Calculated results with some random noise added

At the approximate HSE06 level, Zr on In's site next to interstitial H in bixbyite In2O3 in Ia-3 shows a binding energy E_b for (Zr_In–H_i)^+2 formed from Zr_In^+1 + H_i^+1 (positive if bound) of -0.17 eV.